Machine-learning estimates, not calculations

theta-Al₂O₃, C_Al–Zr_Al center | ML-hybrid DFT (HSE06) | E_bind (C_Al[+1] + Zr_Al[+1] ⇌ (C_Al–Zr_Al)[+2], > 0 is attractive) 0.14 eV
zinc-blende Si₀.₅Ge₀.₅, I_Si–Sb_Si center, ordered alloy | ML-estimated hybrid DFT (HSE06) (remark: shallow levels aren't counted) | (+1/0) donor level above the valence band 0.79 eV
4H-SiC, Cl_C–Ti_Si center | ML-predicted hybrid DFT (HSE06) (remark: shallow levels aren't counted) | (+1/0) donor level below the conduction band 0.5 eV
wurtzite AlN, C_N–Zn_Al center | estimated hybrid DFT (HSE06) (remark: shallow levels aren't counted) | (+4/+3) transition level above the valence band 0.85 eV
monoclinic HfO₂, In_Hf–Oᵢ center | estimated hybrid DFT (HSE06) | E_bind (n-type limit, EF = Ec, > 0 is attractive) -0.25 eV
zinc-blende GaP in F4̄3m, No. 216, La_Ga–V_Ga center | ML-predicted hybrid DFT (HSE06) | E_bind (neutral defects, > 0 is attractive) 0.83 eV
ZnS in F-43m, F migration by the vacancy mechanism, zinc-blende, on S's site, paired with a vacancy of S, charge +3 | estimated DFT (r2SCAN) | migration barrier 1.63 eV
cubic C in Fd3̄m, No. 227, Bi_C–Na_C center | ML-hybrid DFT (HSE06) (remark: shallow levels aren't counted) | (-1/-2) double acceptor level below the conduction band 1.73 eV